Properties predicted by machine learning for materials that may not exist.

## NaNb<sub>0.5</sub>Ta<sub>0.5</sub>O<sub>3</sub>/Pb<sub>0.5</sub>Ca<sub>0.5</sub>SnO<sub>3</sub> heterojunction grown on Ba<sub>0.5</sub>Pb<sub>0.5</sub>Hf<sub>0.25</sub>Sn<sub>0.75</sub>O<sub>3</sub>(001)
an ML model of a dielectric-dependent hybrid + SOC results
remark: this method failed a lab check
valence band offset ΔE<sub>v</sub> (positive if lower in Ca<sub>0.5</sub>Pb<sub>0.5</sub>SnO<sub>3</sub>): -0.3 eV

## amorphous W70H30 at 1.543 g/cm³
ML-r2SCAN+rVV10 results
remark: a learned potential made the glass
formation energy relative to the pure elements: 0.4 eV atom⁻¹

## P4/nmm Ba2OTe(001) on Fd-3m Ge(110), fit 2
ML-r2SCAN+rVV10 results
remark: this method failed a lab check
ideal work of separation: 0.4 J/m²

## strontium gallium aluminum telluride SrGaAlTe<sub>4</sub> (P4/nbm)
ML-r2SCAN+rVV10 results
electron effective mass: 0.25 m_0